Estimated by a model fitted to DFT

crystal; method; remark; work of separation [J/m^2]
Pd(001) on top of ruthenium diboride-structured OsB2(210); estimated r²SCAN+rVV10; this method has passed no lab check, and failed one on pairs that react; 3.74
Y2C(0001) with a Pt3Te4(0001) overlayer; estimated r²SCAN+rVV10; -; 2.16